Predictions of a model fitted to DFT for real and hypothetical materials

We ran an ML model of an optimally tuned hybrid on KNa₃Bi₄O₈ in P3 and found that its predicted electronic band gap is 3.58 eV.